Estimated by a model fitted to DFT

Formula	Case	Theory	Binding energy for p-type limit, E$_F$ = E$_v$ (energy cost of separating the pair) [eV]
4H-silicon carbide	vanadium substituting for Si adjacent to Be substituting for Si	ML-HSE06 hybrid DFT	0.37